1. Y$_{4}$GaSe$_{2}$S(001) surface (P2/m): ML-DFT (r2SCAN) WF 3.76 eV
2. Ti$_{2}$ZnCuF$_{12}$ (P$\bar{1}$), at 300 K: ML-r2SCAN+U κ$_{L}$ (isotopically pure) 1.94 W/mK